crystal; space group; case; functional; remark; result
PH3OF4; P1, no. 1; -; ML-r2SCAN+rVV10; -; bulk modulus B 13 GPa
ordered Sb2Se0.75S2.25; P-1, no. 2; Se-on-S antisite, in the growth that favours it most; ML-r2SCAN+rVV10 with HSE06 band edges; further charges may be stable; defect formation energy at mid-gap 0.0 eV
SbIn3Te2; I4/mmm, no. 139; -; ML-HSE06; -; predicted energy gap 0.0 eV
Eu3Pt8; Immm; -; ML-r2SCAN; -; bulk modulus B 146 GPa
Sb56S26In18 glass; -; -; ML-r2SCAN+rVV10; a learned potential made the glass; E 35 GPa
Nb4SmS8; P63/mmc, no. 194; -; ML-HSE06; 4f levels left out; predicted energy gap 0.0 eV
W3Y2O12; Pbcn, no. 60; Te substitutional on O; ML-r2SCAN with HSE06 band edges; further charges may be stable; (+/0) thermodynamic transition level above the valence band edge 2.3 eV
amorphous La84W16 oxide; -; -; ML-r2SCAN; a learned potential made the glass; DC dielectric constant 24
Rh3Mg; P-1, no. 2; (021) surface; ML-r2SCAN; -; workfunction 4.5 eV
TiAl(101)/C54-structured TiSi2(111); -; -; ML-r2SCAN+rVV10; this method failed a lab check; reversible work per unit area to separate the interface into two free surfaces 3.2 J/m2
Ga5ScB4; P21/m, no. 11; -; ML-r2SCAN+rVV10; -; predicted energy gap 0.0 eV
ZrRb2As2; P-4m2, no. 115; Zr vacancy hopping, ion charge: 3, path: the easiest; ML-r2SCAN+rVV10 on a learned potential's paths; -; migration barrier 1.3 eV
RuNi3V2; Cmmm, no. 65; (081) surface; ML-r2SCAN; -; surface formation energy 2.6 J/m2
34.2Ta2O5–65.8SiO2 glass (mol%); -; -; ML-r2SCAN; a learned potential made the glass; predicted E_g including tail states 4.0 eV
BeZnO2; Pmn21, no. 31; -; ML-HSE06 with spin-orbit coupling where it matters, averaged at 300 K, over all directions; -; HSE06 mean hole effective mass m_h* 1.4 m_e
Si0.85Ti0.08Mg0.07O0.985N0.63 glass; -; -; ML-HSE06; a learned potential made the glass; predicted E_g including tail states 3.2 eV
BiNaS2; P3121, no. 152; -; ML-r2SCAN+rVV10; -; formation energy from the elements -0.8 eV atom⁻¹
Ag5GaInZn4Hf2; Cmm2, no. 35; -; ML-r2SCAN, quasi-harmonic to first order; -; mean linear thermal expansion coefficient at room temperature from r2SCAN 16 ppm/K
Ca4MgCu; F-43m; (100) surface; ML-r2SCAN; -; surface formation energy 0.6 J/m2
Y2Au5Be2Sc3; C2/m; -; ML-r2SCAN, quasi-harmonic to first order; -; mean linear thermal expansion coefficient at room temperature from r2SCAN 12 ppm/K
Si0.84B0.16O1.78N0.094 glass; -; -; ML-r2SCAN+rVV10; a learned potential made the glass; formation energy -2.8 eV atom⁻¹
β-Ga2O3/β-AlIn0.25Ga0.75O3 on β-Al0.75In0.5Ga0.75O3(−201); -; -; an ML model of a dielectric-dependent hybrid + spin-orbit coupling; this method failed a lab check; conduction band offset ΔE_c (positive if lower in β-Ga2O3) 0.7 eV
AgPtSbS2; Cmc21; Sb on S's site; ML-r2SCAN with HSE06 band edges; further charges may be stable; (0/−) thermodynamic transition level above the valence band edge 0.1 eV
amorphous SiO2/HfO2 stack with an oxide layer whose cations are 75% strontium and 25% promethium; -; -; ML-r2SCAN; "a learned potential made the glass; this method failed a lab check; the HfO2 is largely crystalline"; gate threshold voltage shift -1.04 V
amorphous B53Si29P18 oxide; -; -; ML-r2SCAN+rVV10; a learned potential made the glass; density 2.1 g/cc
K5Br3Cl2O20; Pnma, no. 62; -; ML-r2SCAN; -; m_e* 1.8 m_e
MnNbSe2; Cmce; -; ML-r2SCAN+rVV10; -; formation energy from the elements -0.8 eV atom⁻¹
RbHoO2(0001) [R-3m] covered by KF(100) [Fm-3m]; -; -; ML-r2SCAN+rVV10; this method failed a lab check; work per unit area to separate the interface into two free surfaces 0.2 J/m2
Ga2AuLa3; P4/mmm, no. 123; (203) surface; ML-r2SCAN; -; surface formation energy 0.9 J/m2
NbRbN2; I-42d, no. 122; (100) surface; ML-r2SCAN+rVV10; -; IP 3.0 eV
Ni(111)/MgAl2O4(001); -; -; ML-r2SCAN+rVV10; this method failed a lab check; reversible work per unit area to separate the interface into two free surfaces 1.0 J/m2
amorphous Al28Se72; -; -; an ML model of a learned potential; -; density 3.8 g/cc